Task: estimate the ML-r2SCAN result for Ni2MnCr [#119].
Answer: estimated band gap 0.00 eV

Q: What does ML-r2SCAN give for RhAsSe [#14]?
A: The estimated band gap is 0.54 eV.

Task: estimate the ML-r2SCAN result for Na2Mg3Ag2O6 [P21/c].
Answer: estimated band gap 0.78 eV

Q: What does ML-r2SCAN give for Cu3BaGe2 [#191]?
A: The estimated band gap is 0.00 eV.

Task: estimate the ML-r2SCAN result for Ag6GaO8Cl [Fm-3m].
Answer: estimated band gap 0.00 eV

Q: What does ML-r2SCAN+rVV10 give for Sn25Ni2Br48 [#160]?
A: The estimated band gap is 1.24 eV.

Q: What does ML-BEEF-vdW give for Zn2NiY7 [#36]?
A: The estimated band gap is 0.00 eV.

Q: What does ML-r2SCAN give for Ba3Br2F4 [#139]?
A: The estimated band gap is 5.68 eV.

Task: estimate the ML-r2SCAN result for Sn2GeSb4 [P42/mbc].
Answer: estimated band gap 0.00 eV

Task: estimate the ML-OFR2 result for NbMn3N4 [#166].
Answer: estimated band gap 0.00 eV

Task: estimate the ML-r2SCAN result for Ga5Y3 [#65].
Answer: estimated band gap 0.00 eV

Task: estimate the ML-r2SCAN result for Cd2AsCl2 [P21/c].
Answer: estimated band gap 1.51 eV

Task: estimate the ML-r2SCAN result for InZn4Sr2Si3 [#115].
Answer: estimated band gap 0.00 eV

Task: estimate the ML-r2SCAN+U result for MoGa3O6 [#8].
Answer: estimated band gap 1.87 eV

Q: What does ML-r2SCAN give for MoSi9 [Cmcm]?
A: The estimated band gap is 0.00 eV.

Q: What does ML-r2SCAN give for Os2GeSi [#4]?
A: The estimated band gap is 0.35 eV.

Task: estimate the ML-r2SCAN result for NaSrSeH [P4/nmm].
Answer: estimated band gap 3.21 eV

Q: What does ML-r2SCAN+U give for WMgMn2O6 [#1]?
A: The estimated band gap is 2.14 eV.

Task: estimate the ML-r2SCAN result for Al3Nb4Zr4Te7 [#87].
Answer: estimated band gap 0.00 eV

Task: estimate the ML-r2SCAN+rVV10 result for Cu3Ti3Sb4 [#194].
Answer: estimated band gap 0.00 eV

Task: estimate the ML-r2SCAN result for Sn2ZrCe2K4O12 [#164].
Answer: estimated band gap 2.46 eV

Q: What does ML-r2SCAN give for LiMn2FeO6 [C2/m]?
A: The estimated band gap is 1.40 eV.

Task: estimate the ML-r2SCAN result for Mg3B3N5 [P213].
Answer: estimated band gap 3.61 eV

Task: estimate the ML-r2SCAN result for Si11Ge7 [#10].
Answer: estimated band gap 0.62 eV